Surrogate-model predictions

formula; functional; remark; W_sep [J/m²]
Pnma SrHfO₃(010) on top of F-43m TiCoSb(100); ML-estimated r2SCAN+rVV10; -; 1.65
Pm-3m Fe₄N(110) on top of Fm-3m Mg₂Si(111); ML-estimated r2SCAN+rVV10; this method failed a lab check: work of separation; 2.17
P63/mmc Be(0001) on R3m InSe(0001); ML-estimated r2SCAN+rVV10; this method failed a lab check: work of separation; 0.23
Fddd Sc₂S₃(001) on top of Fd-3m Ag₂MoO₄(110); ML-estimated r2SCAN+rVV10; -; 1.13